These calculated values have been blurred a little, so none is exact

Within approximate HSE06, Al on Zr's site next to F on O's site in HfZrO4 in Pc (an ordered alloy) is found to have a binding energy (positive if they attract) (Al_Zr(0) + F_O(+1) → Al_Zr–F_O(+1)) of 0.27 eV.
Within approximate HSE06, As substituting for Si as a nearest neighbour of substitutional Cl on the C site in 4H-SiC is found to have a E(+3/+2) − E_VBM of 1 eV.
Within approximate HSE06, a Bi_Si substitution paired with Te at a Si site in diamond cubic Si in Fd-3m is found to have a binding energy associated with Bi_Si(+1) + Te_Si(0) → Bi_Si–Te_Si(+1) of 0.49 eV.
A complex of aluminum in place of one silicon atom and substitutional carbon on the silicon sublattice in β-Si3N4 was studied in approximate HSE06 (remark: the host may rearrange around Al_Si–C_Si(+1)), where its +1/0 level relative to the VBM equals -0.28 eV.
An interstitial Cu atom adjacent to one Mg atom in place of a host Al atom in α-Al2O3 was studied in approximate HSE06 (remark: the host may rearrange around Mg_Al–Cu_i(-2); Mg_Al–Cu_i can rearrange into a lower defect; the host may rearrange around Cu_i(-1)), where its binding energy (positive if they attract) (Mg_Al(-1) + Cu_i(-1) → Mg_Al–Cu_i(-2)) equals -0.34 eV.
Vanadium migration by the interstitial mechanism in GaP in F-43m (zinc-blende, charge +2, unpaired electrons: 3) was studied in approximate r2SCAN meta-GGA, where its migration barrier (in all three dimensions) equals 1.22 eV.
The Sr_La substitutional defect directly beside the La vacancy in rhombohedral LaAlO3 was studied in approximate HSE06, where its energy released by the reaction Sr_La(-1) + v_La(-3) → Sr_La–v_La(-4) equals -0.49 eV.
Within approximate HSE06, N on S moving with a neighbouring V_S with charge -1 in WS2 in P63/mmc (bulk 2H) is found to have a kinetic barrier to long-range diffusion (within the (0 0 1) plane) of 2.94 eV.